The room-temperature ML-estimated lattice constant of V3Co5ClO12 [P63/m] comes to 6.73 ångströms.
For comparison, NaClO2F2 has an ML-estimated ΔH_f of -1.0 eV/atom.
The ML-estimated static dielectric constant of TaTiBiO6 is 95 at ambient temperature.
The ML-estimated resistivity of ScAuBi equals 29.8 μΩ·cm.
Answer: the room-temperature ML-estimated hardness H of ScNi3 is 1.65 GPa.
Inset: Mo2Ga2B; ML-estimated electrical resistivity = 131 μΩ cm.
The ML-estimated nanoindentation hardness associated with La0.9Ce0.1 is 0.64 GPa.
ErBrSe has an ML-estimated static dielectric constant of approximately 8.6.